Al0.6875In0.3125N/Ga0.9375Al0.0625N heterojunction, strained to ZnO (0001)
functional: ML-HSE06 + SOC
remark: this method failed a lab check
valence band offset ΔEv (positive if lower in Al0.0625Ga0.9375N): -0.06 eV

1L Bi2Se3 in contact with ZrSiS
functional: ML-r2SCAN+rVV10 with HSE06 band edges
remark: this method failed a lab check
electron injection barrier: -0.51 eV

Bi4FeS7 (C2/m)
functional: ML-r²SCAN
remark: without LO-TO splitting
maximum zone-center phonon frequency (no LO-TO splitting): 298 cm⁻¹

C6H5Cl2N (P21/c)
functional: ML-r2SCAN+rVV10
estimated energy band gap: 3.49 eV

PbSnO3 (lead metastannate) (Pm-3m)
functional: ML-r²SCAN
mh: 1.24 m_e

1L SnS2 in contact with TaC(100)
functional: ML-r2SCAN+rVV10
ideal work of separation (unrelaxed): 1.32 J/m²

Cu2MgSnTe4 (Pmn21), (010) face
functional: ML-r2SCAN+rVV10
surface formation energy: 0.29 J/m²

Ni2RhSe4 (P-1), Rh_Ni–Ni_Rh double antisite, charge: 0
functional: ML-r2SCAN+rVV10
antisite pair formation energy (nearby sites): 0.30 eV

Ca5MgTe6 (C2/m), I on Te's site
functional: ML-HSE
remark: further charges may be stable
trap level Et − Ev (+1/0): 2.38 eV

Li2SnSe3 (Imm2), H_i defect
functional: ML-r2SCAN+rVV10 with HSE06 band edges
remark: further charges may be stable
trap level Et − Ev (+1/0): 1.39 eV

Sr3Cr2NbO9 (P-3m1)
functional: ML-r2SCAN+U
bulk modulus: 181 GPa

PbRhIO6 (P312)
functional: ML-r²SCAN
electron effective mass m*: 1.03 m_e

Nd2O3 (Pccn), Mg on Nd's site, in the growth that favours it most
functional: ML-r2SCAN with HSE06 band edges
remark: further charges may be stable
defect formation energy E^f for a mid-gap Fermi level: 1.01 eV

LiPtAl2 (Fm-3m), (221) face
functional: ML-r²SCAN
E_vac − EF: 3.74 eV

Ca4Ti4CrN3 (Imma)
functional: ML-r2SCAN+D4
bulk modulus: 67 GPa

Sr3B2S6 (C2/c)
functional: ML-r2SCAN+rVV10
remark: without LO-TO splitting
maximum zone-center phonon frequency (no LO-TO splitting): 871 cm⁻¹

V(110) on LiYF4(112) (scheelite structure)
functional: ML-r2SCAN+rVV10
remark: this method failed a lab check
work of separation W_sep: 0.82 J/m²

ZrO2 with a HfAl overlayer
functional: ML-r²SCAN
remark: a learned potential made the glass
work of separation W_sep without relaxation: 3.22 J/m²

β-Al1.25In0.25Ga0.5O3/β-In0.25Al0.75GaO3 heterojunction, strained to β-Al0.5Ga1.5O3 (010)
functional: an ML model of a dielectric-dependent hybrid + SOC
remark: this method failed a lab check
conduction band offset ΔEc (positive if lower in β-Al1.25In0.25Ga0.5O3): -0.24 eV

GaP/Al0.4375Ga0.5625As0.4375P0.5625 on GaAs(001)
functional: ML-HSE06 + SOC
remark: this method failed a lab check
conduction band offset ΔEc (positive if lower in GaP): 0.09 eV

Ca2PO3Nb (Pnma)
functional: ML-HSE
ε_inf: 5.34

AlN(000-1)/NiP3 interface
functional: ML-r2SCAN with HSE06 band edges
remark: this method failed a lab check
electron injection barrier: 2.27 eV

HfTa3VZnSi2F4 (Amm2)
functional: ML-r²SCAN
shear modulus: 59 GPa

Zr2S3 (C2/m)
functional: ML-HSE
estimated energy band gap: 0.00 eV